Values estimated by a neural network.

With ML-r2SCAN meta-GGA, we obtain for Sr4MnOS4 (Cm) (300 K) an isotope-pure lattice thermal conductivity (LTC) of 1.96 W/(m K).
With ML-HSE06 hybrid DFT, we obtain for Ca5Ge2N6 (C222) a predicted band-gap energy of 3.19 eV.
With ML-r2SCAN+rVV10, we obtain for Y–Al–Si–O–N glass (16.6 at.% Y, 12.9 at.% Al, 10.9 at.% Si, 46.5 at.% O and 13.1 at.% N) (remark: a learned potential made the glass) a mass density of 3.97 g cm⁻³.
With ML-r2SCAN+rVV10 with HSE06 band edges, we obtain for the rock salt-type NaF(110)/Cu(111) interface a Φ_Bn of 3.72 eV.
With ML-HSE06 hybrid DFT, we obtain for a missing Mg atom in MgNb2S4 (Pnnm) (remark: further charges may be stable) a charge-state transition level (0/-) referenced to the VBM of 0.01 eV.
Calculations on Ti3SeBr7 (P3) with ML-r2SCAN+U+rVV10 (remark: without LO-TO splitting) yield a top zone-centre optical mode of 316 cm^-1.
Calculations on Ca2AlScS5 (Cmc21) with ML-r2SCAN meta-GGA yield an average electron effective mass of 0.72 m_e.
Calculations on InGaGeS glass (atomic ratio In:Ga:Ge:S = 43:12:15:30) with ML-r2SCAN with HSE06's shift (remark: a learned potential made the glass; this method failed a lab check) yield a predicted Tauc band gap of 0.46 eV.
With ML-r2SCAN meta-GGA, we obtain for the (012) BaNa2F4 surface (Pnma) a surface energy of 0.53 J/m^2.
With ML-r2SCAN meta-GGA, we obtain for CuAl2/InAlAs2(110) an interfacial energy per unit area (γ_int) of 0.87 J/m^2.
Calculations on PdZn/Cd2SeTe(001) with ML-r2SCAN with HSE06 band edges (remark: this method failed a lab check) yield a Φ_Bn of 0.01 eV.
Calculations on K3UAsAuS7 (P4mm) with ML-r2SCAN+rVV10 yield a bulk modulus K of 24.1 GPa.